A fitted model's guesses for possibly hypothetical materials (not first-principles results)

V4O7F5 (P1); ML-r2SCAN+U; electron effective mass 3.1 m₀
rhombohedral ScBO₃(101̄1)/rhombohedral GaF₃(011̄2) interface; ML-r2SCAN+rVV10 (remark: this method failed a lab check); work per unit area to separate the interface into two free surfaces 1.32 J/m2
ordered Ag₂GeTe₀.₂₅SeS₁.₇₅ (P1, triclinic); ML-DD-r2SCANH with spin-orbit coupling; estimated bandgap energy 1.62 eV
bcc Ta, dilute Ga dopant; ML-r2SCAN; impurity solution energy relative to its pure element -0.40 eV